Estimated by a model fitted to DFT

We ran ML-r2SCAN+rVV10 on rhombohedral PdCoO2(01-15) covered by cubic BaMoO3(100) and found that its work of separation is 1.95 J m⁻².
When monoclinic Li3TaO4(001) covered by cubic LaSe(100) is calculated with ML-r2SCAN+rVV10 (remark: this method failed a lab check: work of separation), the work of separation is 1.05 J m⁻².
We ran ML-r2SCAN+rVV10 on Fd-3m LuIr2(110) on Pm-3m FeCo(110) and found that its work of separation is 3.96 J m⁻².
We ran ML-r2SCAN+rVV10 on cubic TiIr3(110) covered by cubic AuZn(111) and found that its work of separation is 4.11 J m⁻².
When tetragonal Hf3Si2(110) covered by δ-Ni2Si(001) is calculated with ML-r2SCAN+rVV10, the work of separation is 5.17 J m⁻².
When Im-3m Fe(110) on P63/mmc Pm(0001) is calculated with ML-r2SCAN+rVV10, the work of separation is 3.4 J m⁻².
We ran ML-r2SCAN+rVV10 on Pnnm CrB4(100) on Pnma Cr3C2(001) and found that its work of separation is 6.84 J m⁻².
We ran ML-r2SCAN+rVV10 on hexagonal Li3As(10-10) covered by CsCl-type TmTl(111) (remark: this method failed a lab check: work of separation) and found that its work of separation is 1.17 J m⁻².
We ran ML-r2SCAN+rVV10 on a NiAl(110)/B-terminated aluminium diboride-structured MgB2(10−14) stack (remark: this method has passed no lab check, and failed one on pairs that react) and found that its work of separation is 2.16 J m⁻².
We ran ML-r2SCAN+rVV10 on trigonal La2O2Se(01-11) covered by hexagonal Zn(0001) (remark: this method failed a lab check: work of separation) and found that its work of separation is 0.64 J m⁻².
We ran ML-r2SCAN+rVV10 on P63/mmc Ru(10-10) on R3m NiS(11-20) and found that its work of separation is 3.23 J m⁻².
When orthorhombic Si2N2O(100) covered by rhombohedral LiPb(01-12) is calculated with ML-r2SCAN+rVV10 (remark: this method failed a lab check: work of separation), the work of separation is 2.23 J m⁻².
We ran ML-r2SCAN+rVV10 on hexagonal K3Sb(10-10) covered by hexagonal AlN(0001)A and found that its work of separation is 1.09 J m⁻².
When I4/mcm Zr2Ni(110) on I4/mmm Ba4Sb2O(101) is calculated with ML-r2SCAN+rVV10 (remark: this method failed a lab check: work of separation), the work of separation is 1.53 J m⁻².
When Pm-3m YAg(110) on R-3m PdCoO2(01-12) is calculated with ML-r2SCAN+rVV10, the work of separation is 3.23 J m⁻².
When cubic GaSb(111)A covered by wurtzite CuI(0001)B is calculated with ML-r2SCAN+rVV10, the work of separation is 0.89 J m⁻².
When rhombohedral Ti5Al2C3(0001) covered by tetragonal Hf2Si(211) is calculated with ML-r2SCAN+rVV10, the work of separation is 4 J m⁻².
We ran ML-r2SCAN+rVV10 on an Os(0001)/rock salt-structured BaO(110) stack (remark: this method failed a lab check: a work of adhesion's change between two substrates) and found that its work of separation is 1.22 J m⁻².
When bcc Li(110) covered by cubic SrPd2(100) is calculated with ML-r2SCAN+rVV10, the work of separation is 1.88 J m⁻².
We ran ML-r2SCAN+rVV10 on WC-type MoP(0001) covered by cubic LaB6(111) and found that its work of separation is 3.78 J m⁻².
We ran ML-r2SCAN+rVV10 on Pbam Ru5Si3(110) on Fm-3m RbCl(110) (remark: this method failed a lab check: work of separation) and found that its work of separation is 0.59 J m⁻².
When Pm-3m Ni3Si(111) on I4/mcm Ta5Si3(110) is calculated with ML-r2SCAN+rVV10, the work of separation is 4.51 J m⁻².
When orthorhombic InGaN2(100) [wurtzite (11-20)] covered by hexagonal InN(10-10) is calculated with ML-r2SCAN+rVV10, the work of separation is 1.79 J m⁻².
We ran ML-r2SCAN+rVV10 on trigonal HfS2(0001) covered by cubic RbCl(100) and found that its work of separation is 0.23 J m⁻².